Crystal; Space group; Functional; Reflectivity at 650 nm [%]
Y6Ni4Ru5; Cmcm; ML-r²SCAN; 59.3
ZrSi3; I4/mmm; ML-r²SCAN; 60.0
Ca4AgGa3; Pmm2; ML-r²SCAN; 62.0
La2CoAg; P4/mmm; ML-r²SCAN; 51.4
LaBiCu; I4/mmm; ML-r²SCAN; 47.4
AgAuAl; Cmcm; ML-r²SCAN; 66.1
V4CoRu5; P4/mmm; ML-r²SCAN; 61.6
Fe2Co3B; P-3m1; ML-r²SCAN; 57.0
La2Hf2NiBiRu; I4/mmm; ML-r²SCAN+rVV10; 46.8
Ti8Al4CN3; P-3m1; ML-r²SCAN; 47.5
YLa4Hf2; Cmmm; ML-r²SCAN; 63.8
ScPd4Sn; C2/m; ML-r²SCAN; 53.2
Zr9BiTe20Pt12Se9; Imm2; ML-r²SCAN+rVV10; 41.0
uranium oxide telluride; P4/nmm; ML-r²SCAN; 36.4
Co2Tc3Ni4Rh6; P-1; ML-r²SCAN; 73.1
BaLaS2; I41/amd; ML-r²SCAN+rVV10; 16.1